A fitted model's guesses for real and hypothetical materials.

The (0001) face of NaNb₃Ge₅ (sodium niobium germanide) in P6/mmm, hexagonal was studied in ML-r2SCAN+rVV10, where its E_vac − E_F equals 2.8 eV.